Estimates, from a fitted model

Columns: ML-estimated volume per atom [Å³ per atom]; ML-estimated bulk modulus K [GPa]; ML-estimated formation enthalpy [eV atom⁻¹]; ML-estimated Young modulus [GPa]; ML-estimated total thermal conductivity [W/(m K)]
B6H4Cl5Mo2Pd4: 14.35, 42.5, -0.47, 46.3, 4.16
LiKS2O7: 13.58, 25.3, -1.9, 36.9, 1.23
Pb2OF5: 14.62, 54, -1.9, 56, 1.03
V3CuC: 11.90, 186, -0.26, 226, 15.8
Lu2SiC: 18.12, 115, -0.74, 181, 16.9
ZnBi5As3: 28.5, 43.4, -0.02, 46.5, 1.55
DySeF: 20.6, 74, -3.1, 99, 3.73
Ca3LaSnGe6Pt6: 19.71, 117, -0.9, 95, 10.5
Sr3Ir8P14: 17.57, 141, -0.8, 163, 6.2
CaFPZn: 16.83, 73, -2.1, 103, 3.25
Pt5HgSe: 16.61, 178, -0.09, 127, 11.9
Eu2PbAu2: 26.5, 54, -0.74, 57, 15.7
CaTb5Sn3: 28.1, 59, -0.76, 89, 2.02
ScAlCo: 15.84, 106, -0.52, 146, 16.0
CsSn2P3O12: 13.90, 61, -2.4, 106, 4.11
Yb5Ru2: 26.2, 52, -0.27, 49.4, 3.63